K10CuSb2As4Au7 [Cmmm] by ML-r²SCAN+rVV10 => formation enthalpy -0.53 eV per atom
BaCa2Ir [Cmcm] by ML-r²SCAN+rVV10 => formation enthalpy -0.23 eV per atom
Mg5Ti8Pt2O24 [P-31m] by ML-DFT-r2SCAN => formation enthalpy -2.83 eV per atom
Au3LaZn9 [C2/m] by ML-DFT-r2SCAN => formation enthalpy -0.30 eV per atom